Q: What does ML-r2SCAN+rVV10 give for double-layer InBr3 (remark: this method failed a lab check)?
A: The work of separation is 0.176 J m⁻².

Task: estimate the ML-r2SCAN+rVV10 result for double-layer TaCo2Te2 (remark: this method failed a lab check).
Answer: work of separation 0.378 J m⁻²

Q: What does ML-r2SCAN+rVV10 give for double-layer MgSb2Te4 (remark: this method failed a lab check)?
A: The work of separation is 0.304 J m⁻².

Task: estimate the ML-r2SCAN+rVV10 result for double-layer SrB2Se6 (remark: this method failed a lab check).
Answer: work of separation 0.353 J m⁻²